Neural-network predictions for known or invented materials.

Eu7H12F2 (P-6, no. 174) was studied in ML-r²SCAN shifted to the HSE06 gap, where its index of refraction at 589 nm for light polarized perpendicular to the c-axis equals 2.7.
Within ML-r²SCAN+U shifted to the HSE06 gap, PuPrBaO6 (P312, no. 149) is found to have an index of refraction at 589 nm for light polarized perpendicular to the c-axis of 2.2.
Within ML-r²SCAN+rVV10 shifted to the HSE06 gap, NaCaI2Br (P4/mmm) is found to have an index of refraction at 589 nm for light polarized perpendicular to the c-axis of 1.9.
Within ML-r²SCAN+rVV10 shifted to the HSE06 gap, TaLiNa2S4 (P-42m, no. 111) is found to have an index of refraction at 589 nm for light polarized perpendicular to the c-axis of 2.0.
MnPbK2Cl6 (R3, no. 146) was studied in ML-r²SCAN shifted to the HSE06 gap + SOC, where its index of refraction at 589 nm for light polarized perpendicular to the c-axis equals 1.9.
PuCrCoO6 (P42nm, no. 102) was studied in ML-r²SCAN+U shifted to the HSE06 gap, where its index of refraction at 589 nm for light polarized perpendicular to the c-axis equals 3.4.
Within ML-r²SCAN+rVV10 shifted to the HSE06 gap, BaRa2Se3 (P-3m1, no. 164) is found to have an index of refraction at 589 nm for light polarized perpendicular to the c-axis of 2.3.
K2Ca(SO3)2 (R-3m) was studied in ML-r²SCAN+U shifted to the HSE06 gap, where its index of refraction at 589 nm for light polarized perpendicular to the c-axis equals 1.7.
Ca2GaNaO4 (I-4m2, no. 119) was studied in ML-r²SCAN shifted to the HSE06 gap + SOC, where its index of refraction at 589 nm for light polarized perpendicular to the c-axis equals 1.8.
Within ML-r²SCAN shifted to the HSE06 gap, V2Zn2MgO8 (R-3, no. 148) is found to have an index of refraction at 589 nm for light polarized perpendicular to the c-axis of 2.1.
Cs2TcI2Cl4 (I4/mmm) was studied in ML-r²SCAN+rVV10 shifted to the HSE06 gap, where its index of refraction at 589 nm for light polarized perpendicular to the c-axis equals 2.1.
Within ML-r²SCAN shifted to the HSE06 gap + SOC, KP2O5F (P4/mmm, no. 123) is found to have an index of refraction at 589 nm for light polarized perpendicular to the c-axis of 1.5.
K2YbP4O12 (I-4) was studied in ML-r²SCAN shifted to the HSE06 gap, where its index of refraction at 589 nm for light polarized perpendicular to the c-axis equals 1.6.
Within ML-r²SCAN shifted to the HSE06 gap, Zn2LiBS4 (I-42m, no. 121) is found to have an index of refraction at 589 nm for light polarized perpendicular to the c-axis of 2.3.
Rb2YbP4O12 (I-4) was studied in ML-r²SCAN shifted to the HSE06 gap, where its index of refraction at 589 nm for light polarized perpendicular to the c-axis equals 1.6.
Bi2Sr2Ra (P-3m1, no. 164) was studied in ML-r²SCAN+rVV10 shifted to the HSE06 gap, where its index of refraction at 589 nm for light polarized perpendicular to the c-axis equals 3.8.